A fitted model's guesses (not simulated directly)

With ML-r2SCAN+rVV10, we obtain for Na3Pd2AuSe4 (Cm) (remark: without LO-TO splitting) a highest zone-center phonon frequency of 250 cm-1.